Task: estimate the ML-r2SCAN result for Zr3MgIr2 (P4/mmm, No. 123).
Answer: electron-phonon resistivity at 300 K 43 uOhm cm

Task: estimate the ML-r2SCAN result for GaN(0001) contacted by MnPt3.
Answer: energy per unit interface area 1.3 J m⁻²

Task: estimate the ML-HSE06 result for Ca2AlTeO6 (R-3m).
Answer: estimated energy gap 0.1 eV

Q: What does ML-r2SCAN, quasi-harmonic to first order give for Nd3Pt4Zn4 (Immm, No. 71)?
A: The r2SCAN-calculated average linear thermal expansivity at T = 300 K is 13 ppm/K.

Task: estimate the ML-r2SCAN and r2SCAN+rVV10 result for C12H14Cl2N2O2 (C2/c).
Answer: high-frequency dielectric constant 2.9

Task: estimate the ML-r2SCAN result for MgPdF6 (P-31c, No. 163) (remark: without LO-TO splitting).
Answer: highest-frequency Γ mode without LO–TO splitting 637 cm⁻¹

Task: estimate the ML-r2SCAN result for Al3(Sb4O6)(SbO4)3 (P-43n).
Answer: formation energy from the elements -1.9 eV per atom

Task: estimate the ML model of a dielectric-dependent hybrid with spin–orbit coupling result for YLuO3/SrTiO3 on NdScO3(001) (remark: this method failed a lab check).
Answer: valence band offset ΔEv (positive if lower in the second layer) 0.1 eV

Task: estimate the ML-HSE06 result for F vacancy in RbNbF6 (R-3) (remark: further charges may be stable).
Answer: transition level ε(0/−) measured from the VBM 7.6 eV

Task: estimate the ML model of the study of a defect (r2SCAN+rVV10, against HSE06's band edges) result for S on Cl's site in GaTeCl (Pnma) (remark: further charges may be stable).
Answer: formation energy of the defect with the Fermi level at mid-gap, under growth conditions that favour it 0.9 eV

Q: What does ML-r2SCAN+rVV10 with HSE06 band edges give for Cs2PtC2(10-10) with a SrF2(110) overlayer?
A: The valence band offset ΔEv (positive if lower in the substrate) is -5.8 eV.

Q: What does ML-r2SCAN with HSE06 band edges give for a Te substitutional on S (TeS) in AgHg2AlS4 (I-42m, No. 121) (in the growth limit that most favours this defect) (remark: further charges may be stable)?
A: The defect formation energy with EF halfway between the VBM and CBM is 0.4 eV.

Task: estimate the ML-HSE06 result for ZnNiY4O8 (R3m, No. 160).
Answer: high-frequency dielectric constant 3.7

Q: What does ML-r2SCAN+rVV10 with HSE06 band edges give for monolayer GaS on Fe(110) (remark: this method failed a lab check)?
A: The n-type barrier height is 0.7 eV.

Task: estimate the ML-HSE06 with spin–orbit coupling result for Si0.21875Ge0.78125/Si0.15625Ge0.84375 on GaAs(110) (remark: this method failed a lab check).
Answer: conduction band offset ΔEc (positive if lower in the first layer) 0.0 eV

Task: estimate the ML-r2SCAN result for the SrAu2S2(100) surface (I41/amd, No. 141).
Answer: surface energy 0.5 J m⁻²

Task: estimate the ML-HSE06 result for a N substitutional on Se (NSe) in NaSmSe2 (R-3m, No. 166) (remark: further charges may be stable; 4f levels left out).
Answer: transition level ε(+/0) measured from the VBM 0.3 eV

Q: What does ML-r2SCAN+rVV10 give for the Hf(0001)/Ca2PI(0001) interface (remark: this method failed a lab check)?
A: The ideal work of separation is 0.7 J m⁻².

Task: estimate the ML-r2SCAN+rVV10 result for amorphous Ge8Sb92 (remark: a learned potential made the glass).
Answer: density ρ 6.0 g/cc

Task: estimate the ML-r2SCAN result for CaPdScO4 (C2/c, No. 15).
Answer: static k value 15

Task: estimate the ML-r2SCAN result for U2TiNb3 (P-3, No. 147).
Answer: free-carrier plasma frequency 2.7 eV

Task: estimate the ML-r2SCAN result for Sc2GaF9 (P-3m1, No. 164).
Answer: static k value 7

Q: What does ML-r2SCAN give for amorphous 36.1Nb2O5–63.9GeO2 (mol%) (remark: a learned potential made the glass)?
A: The total dielectric constant (electronic + ionic) is 12.

Q: What does ML-r2SCAN give for Zn solute in Pd at 800 K?
A: The grain-boundary segregation free energy ΔG_seg is -0.1 eV.

Task: estimate the ML model of a dielectric-dependent hybrid with spin–orbit coupling result for β-AlIn0.25Ga0.75O3/β-Al0.25In0.5Ga1.25O3 on β-Al0.5In0.5GaO3(001) (remark: this method failed a lab check).
Answer: valence band offset ΔEv (positive if lower in the second layer) -0.2 eV

Task: estimate the ML-r2SCAN result for GaN(000-1) contacted by ScRh3.
Answer: energy per unit interface area 0.8 J m⁻²

Q: What does ML-r2SCAN+rVV10 give for amorphous B15In14As12S59 (remark: a learned potential made the glass)?
A: The Young's modulus of elasticity is 24 GPa.

Task: estimate the ML-r2SCAN result for Mg4MnNbN6 (C2, No. 5).
Answer: formation energy from the elements -1.0 eV per atom

Task: estimate the ML-r2SCAN result for MgMnGaO6 (Pmmm).
Answer: incompressibility 174 GPa

Q: What does ML-r2SCAN+rVV10 give for Na4Ca8Tl6Sb5Br11 (R-3, No. 148)?
A: The hole mass is 0.5 m0.

Q: What does an ML model of a learned potential give for amorphous Sb20Ga80?
A: The density ρ is 5.1 g/cc.

Q: What does ML-r2SCAN+rVV10 with HSE06 band edges give for R-3m Bi4Se3(0001) on P212121 As2O5(101) (remark: this method failed a lab check)?
A: The n-type barrier height is 0.5 eV.